Crystal	Space group	Case	Theory	γ_surf [J/m2]
ordered Mg0.6Cd0.4S(100) surface	I-4m2	-	ML-r2SCAN meta-GGA	0.58
MgPd2Sn2	Pmmn	(100) surface	ML-r2SCAN meta-GGA	0.92
Na2Sn(SH)6	R-3	(0001) surface	ML-r2SCAN+rVV10	0.18
SrYAg4Rh8(10-10) surface	P3m1	-	ML-r2SCAN meta-GGA	1.47
VCrSi4(100) surface	P2	-	ML-r2SCAN meta-GGA	2.04
La2InBi14As7Se16(20-1) surface	P21	-	ML-r2SCAN+rVV10	0.46
Ag14Cd3Nb4O20(101) surface	P1	-	ML-r2SCAN meta-GGA	0.62
TiSi4Ru2Pt2W3(11-21) surface	P-62m	-	ML-r2SCAN meta-GGA	2.20
ScCu2O4	I41/a	(110) surface	ML-DFT (PBEsol)	1.51
Fe7Zn	I4/mmm	(100) surface	ML-r2SCAN meta-GGA	2.27
ordered ScInAs1.5P0.5(11-1) surface	C2	-	ML-r2SCAN meta-GGA	0.67
LaPt3In2(0001) surface	P6/mmm	-	ML-r2SCAN meta-GGA	1.12
Ca2Ag2Ga(100) surface	C2/m	-	ML-r2SCAN meta-GGA	0.70
Er3CuAl3Si2(10-10) surface	P-62m	-	ML-DFT-LDA	1.51
BaSr3Ca6Mg2O12	P-62m	(10-10) surface	ML-r2SCAN meta-GGA	0.93
Zr15Ge6C10(114) surface	P4/mmm	-	ML-r2SCAN meta-GGA	1.77